monoclinic ordered Ga₀.₁₂₅Al₀.₈₇₅P (#8), phosphorus vacancy (VP), growth conditions giving the lowest defect formation energy
functional: ML-r2SCAN with HSE06 band edges
remark: further charges may be stable
energy of defect formation with the Fermi level at the gap centre: 3.0 eV

TaPO5 (P21/c), Si on Ta's site, in the growth that favours it most
functional: ML-r2SCAN with HSE06 band edges
remark: further charges may be stable
energy of defect formation with the Fermi level at the gap centre: 1.6 eV

CuZn2GaTe4 (I-42m), Ru on Ga's site
functional: an ML model of the study of a defect (r2SCAN, against HSE06's band edges)
remark: further charges may be stable
defect formation enthalpy at mid-gap EF under the growth conditions most favourable to the defect: 1.8 eV

CaFe4O7 (Imm2), interstitial Fe, in the growth that favours it most
functional: ML-r2SCAN with HSE06 band edges
remark: further charges may be stable
energy of defect formation with the Fermi level at the gap centre: 1.2 eV